Approximate values: calculated results with some random noise added.

Question: For migration of the palladium interstitial in orthorhombic YF3 (Pnma, #62, 2+ charge state, unpaired electrons: 2) (remark: If the spin changes on the way, to 0 unpaired electrons, the barrier in HSE06 could be as low as 1.63 eV), what is the migration energy along [0 1 0] in approximate HSE? Answer: 1.70 eV.
Applied to the fluorine–vacancy pair moving on the oxygen sublattice in α-quartz GeO2 (P3121, #152, 3+ charge state) (remark: The guest and the vacancy have formal charges of one sign, so they may repel, and be kept together only by the definition; In r2SCAN a form with the empty site further from the guest, or the host further rearranged, lies up to 0.2 eV below the lowest compact form), approximate r²SCAN gives the migration energy along [0 0 1] as about 1.99 eV.
In the case of migration of the cobalt interstitial in ordered ferroelectric HfZrO4 (Pc, #7, 3+ charge state) (remark: At the highest saddle the closed shell isn't the lowest electronic state; If the spin changes on the way, to 2 unpaired electrons, the barrier in r2SCAN in the smaller cell could be as low as 3.18 eV; If the spin changes on the way, to 4 unpaired electrons, the barrier in r2SCAN could be as low as 2.86 eV; If the spin changes on the way, to 4 unpaired electrons, the barrier in HSE06 could be as low as 2.88 eV), the migration energy along [1 0 0] from approximate HSE is about 3.53 eV.
Using approximate HSE, we find that the migration energy along [0 1 0] for migration of the lithium interstitial in β-Ga2O3 (C2/m, #12, 1+ charge state) is about 0.32 eV.
The migration energy in the (0 0 1) plane for Fe migration by the interstitial mechanism in AlN (P63mc, wurtzite, charge 0, unpaired electrons: 2) (remark: 2 of the search's elastic bands or relaxations gave no result, which could hide a lower path), according to approximate r²SCAN, is about 1.1 eV.
If approximate HSE is used for migration of the copper interstitial in β-Ga2O3 (C2/m, #12, 1+ charge state), the resulting migration energy along [0 1 0] is 0.22 eV.
For a system consisting of migration of the zirconium interstitial in InP (4+ charge state), the approximate r²SCAN energy barrier for three-dimensional migration is about 3.2 eV.
In the case of migration of the argon interstitial in ordered crystalline InGaZnO4 (P2/m, #10, neutral charge state), the migration energy along [0 1 0] from approximate r²SCAN is 0.03 eV.
The approximate HSE value of the migration energy along [0 0 1] for migration of the indium interstitial in α-quartz GeO2 (P3121, #152, 1+ charge state) (remark: The lowest form's or the saddle's largest moves, in the smaller cell and then in HSE06, add up to over 0.8 Å, so HSE06's value is less sure) is about 0.38 eV.
In approximate r²SCAN, the migration energy in the (0 0 1) plane associated with migration of the silver interstitial in AlN (1+ charge state) is about 1.39 eV.
We consider migration of the molybdenum interstitial in cuprite Cu2O (Pn-3m, #224, 2+ charge state) (remark: The search reached its limit of time before it had tried every likely hop, so a lower path is likelier than usual), for which the approximate r²SCAN energy barrier for three-dimensional migration is about 1.28 eV.
[approximate r²SCAN] The energy barrier for three-dimensional migration for migration of the platinum interstitial in InP (neutral charge state) is 0.60 eV.
Approximate HSE puts the energy barrier for three-dimensional migration for migration of the magnesium interstitial in tetragonal SrTiO3 (I4/mcm, #140, 2+ charge state) at 0.7 eV.
According to approximate r²SCAN, the migration energy in the (0 0 1) plane for migration of the manganese interstitial in rhombohedral YOF (R-3m, #166, 2+ charge state, unpaired electrons: 5) (remark: In r2SCAN the search met a form with two or more host atoms on other elements' sites, 2.6 eV under the path's top) equals about 3.1 eV.
Next is migration of the argon interstitial in ordered crystalline InGaZnO4 (P2/m, #10, neutral charge state), where approximate r²SCAN puts the migration energy along [0 1 0] at about 0.8 eV.
When migration of the phosphorus interstitial in orthorhombic YF3 (Pnma, #62, 1- charge state) is treated with approximate HSE, the migration energy along [0 1 0] is about 0.9 eV.
We report the approximate r²SCAN migration energy along [0 1 0] for Zn migration by the interstitial mechanism in Al2O3 (C2/m, θ-phase, charge 0) as about 0.53 eV.
At the approximate HSE level, the energy barrier for three-dimensional migration for Na migration by the interstitial mechanism in BAs (F-43m, zinc-blende, charge +1) is 1.89 eV.
